Estimated by a model fitted to DFT

estimated DFT-HSE06 gives a C interstitial defect complexed with a substitutional Ag dopant in Si-I a binding energy (neutral defects, positive means attraction) of 1.44 eV.
ML-estimated DFT-HSE06 gives a vanadium interstitial defect complexed with a N-on-O substitution in monoclinic HfO2 a binding energy (N_O[4+] + vanadium_i[3+] -> (N_O–vanadium_i)[7+], positive means attraction) of -1.98 eV.
surrogate DFT-HSE06 predicts that a vanadium interstitial defect complexed with a B-on-Si substitution in 4H-SiC [P63mc] has a binding energy (B_Si[-] + vanadium_i[0] -> (B_Si–vanadium_i)[-], positive means attraction) of 1.04 eV.
ML-DFT-HSE06 predicts that a Co interstitial defect complexed with a Re-on-W substitution in 2H-WS2 [P63/mmc] has a binding energy (Re_W[0] + Co_i[+] -> (Re_W–Co_i)[+], positive means attraction) of 0.03 eV.
surrogate DFT-HSE06 predicts that an Y-on-Zn substitution complexed with a Li-on-Zn substitution in wurtzite ZnO has a binding energy (Li_Zn[-] + Y_Zn[+] -> (Li_Zn–Y_Zn)[0], positive means attraction) of 0.62 eV.
estimated DFT-HSE06 gives interstitial H next to interstitial vanadium (V, which isn't a vacancy) in α-quartz SiO2 [P3221] a binding energy (E_F at midgap, positive means attraction) of 0.98 eV.
surrogate DFT-HSE06 predicts that a Sn-on-Si substitution complexed with a P-on-Si substitution in β-Si3N4 has a binding energy (P_Si[+] + Sn_Si[0] -> (P_Si–Sn_Si)[+], positive means attraction) of 0.14 eV.
surrogate DFT-HSE06 predicts that Ca on La's site next to Nb on La's site in rhombohedral LaAlO3 [R-3c] has a binding energy (E_F at the VBM, positive means attraction) of 0.13 eV.
estimated DFT-HSE06 gives a Mn interstitial defect complexed with a Cu interstitial defect in C-type Y2O3 a binding energy (E_F at midgap, positive means attraction) of 0.15 eV.
ML-DFT-HSE06 gives a Zn-on-Zr substitution complexed with an Y-on-Hf substitution in HfZrO4 [Pc] (modeled as an ordered alloy) a binding energy (E_F at the CBM, positive means attraction) of -0.32 eV.
surrogate DFT-HSE06 predicts that a La-on-Si substitution complexed with an I-on-N substitution in sinoite (Si2N2O) has a binding energy (I_N[0] + La_Si[-] -> (I_N–La_Si)[-], positive means attraction) of 0.89 eV.
ML-DFT-HSE06 gives a Zr-on-Sc substitution complexed with a Re-on-Sc substitution in cubic Sc2O3 a binding energy (E_F at the CBM, positive means attraction) of 0.36 eV.
ML-predicted DFT-HSE06 gives a Mn interstitial defect complexed with an In-on-B substitution in c-BN a binding energy (In_B[0] + Mn_i[2+] -> (In_B–Mn_i)[2+], positive means attraction) of 0.34 eV.
estimated DFT-HSE06 gives a H interstitial defect complexed with a substitutional P dopant in diamond (C) a binding energy (P_C[+] + H_i[0] -> (P_C–H_i)[+], positive means attraction) of -0.22 eV.
surrogate DFT-HSE06 gives a Mn interstitial defect complexed with a Na-on-Ti substitution in rutile TiO2 [P42/mnm] a binding energy (Na_Ti[3-] + Mn_i[0] -> (Na_Ti–Mn_i)[3-], positive means attraction) of 0.26 eV.
estimated DFT-HSE06 gives a Be interstitial defect complexed with a Te-on-O substitution in rock-salt MgO a binding energy (neutral defects, positive means attraction) of 0.62 eV.